Estimates, from a fitted model

Each compound, then its ML-estimated atomic volume [Å³]
Sn3Rh2 = 19.13
KH3C4O4Cl4 = 16.07
Yb3Fe5O12 [#230] = 11.74
Mo3H15C3Se4N3 = 11.89
CaScAlGeO6 = 11.33
K2MgSn2H12O6F12 = 11.01
HfH3BrO6 = 11.78
Li0.1GaAg0.9Te2 = 29.4